Ta3VRu in C2/m; ML-r2SCAN; formation energy from the elements -0.24 eV/atom